| Formula | Space group | Functional | Shear modulus [GPa] |
|---|---|---|---|
| Sc₂S₃ (scandium sulfide) | Fddd | ML-r²SCAN | 42 |
| Co₄GeC | Pmn2₁ | ML-r²SCAN | 82 |